# Estimates from a network trained on simulations for known or invented materials (not calculations)

Formula, Theory, Remark, Mass density ρm [g/cc]
a-Ti0.69Nb0.31Ox, ML-r²SCAN+rVV10, a learned potential made the glass, 4.16